Rough figures, taken from calculations and perturbed at random

Calculations on substitutional Fe on the Ga site immediately neighbouring an extra F atom between lattice sites in wurtzite GaN with approximate HSE06 (remark: Fe_Ga–F_i can rearrange into a lower defect) yield a 0/-1 transition level relative to the CBM (downward) of 2.33 eV.
With approximate HSE06, we obtain for Ba on Hf's site next to Y on Hf's site in monoclinic HfO2 (P21/c) (remark: Ba_Hf–Y_Hf(-1) has rearranged away from the named sites; the host may rearrange around Ba_Hf–Y_Hf(-1)) a distance of the -1/-3 level below the conduction band of 3.51 eV.
With approximate HSE06, we obtain for a H atom at an interstitial site beside a missing Zr atom in Hf0.5Zr0.5O2 in hafnia's polar orthorhombic form, with Hf and Zr in alternate (001) planes (remark: v_Zr–H_i(-5) may not be converged; v_Zr can rearrange into a lower defect) a binding energy for v_Zr(-4) + H_i(-1) → v_Zr–H_i(-5) of -0.29 eV.
With approximate HSE06, we obtain for the S_C-V_C complex in 4H-SiC (remark: S_C–v_C(+4) may not be converged) a pair binding energy (S_C(+2) + v_C(+2) → S_C–v_C(+4)) of -1.5 eV.